Calculated results with some random noise added

monoclinic HfO$_2$ [P2$_1$/c], complex formed by W incorporated on the Hf sublattice and Si incorporated on the Hf sublattice
functional: approximate HSE06 hybrid DFT
binding energy E$_b$ (Si$_{Hf}^{-}$ + W$_{Hf}^{0}$ -> (Si$_{Hf}$–W$_{Hf}$)$^{-}$, isolated defects minus complex): 0.05 eV

Ge, complex formed by interstitial O and interstitial F
functional: approximate HSE06 hybrid DFT
binding energy E$_b$ (neutral pair from neutral constituents, isolated defects minus complex): 0.39 eV

theta-Al$_2$O$_3$ [C2/m], complex formed by N incorporated on the O sublattice and Mg incorporated on the Al sublattice
functional: approximate HSE06 hybrid DFT
remark: Mg_Al–N_O(+3) has rearranged away from the named sites; the host may rearrange around Mg_Al–N_O(+3)
binding energy E$_b$ (Mg$_{Al}^{0}$ + N$_{O}^{3+}$ -> (Mg$_{Al}$–N$_{O}$)$^{3+}$, isolated defects minus complex): 1.53 eV

4H-SiC, complex formed by Sc incorporated on the Si sublattice and Sc incorporated on the Si sublattice
functional: approximate HSE06 hybrid DFT
binding energy E$_b$ (Fermi level in the middle of the gap, isolated defects minus complex): -0.43 eV